Predictions of a model fitted to DFT for materials that may not exist:

When NbAu2 on ZnSe(001) is calculated with ML-DFT (r2SCAN), the interface energy is 1.1 J/m².

We ran ML-hybrid DFT (HSE06) on F6 H3 Ir1 [R3m, No. 160] and found that its estimated bandgap is 4.5 eV.

When Hf9 O17 Te1 [P21, No. 4] is calculated with ML-DFT (r2SCAN), the E_f is -3.6 eV atom⁻¹.

When amorphous Si0.6Be0.4O1.6 on monolayer WS2 is calculated with ML-r2SCAN with hybrid band edges (remark: a learned potential made the glass; this method failed a lab check), the electron barrier height is 2.8 eV.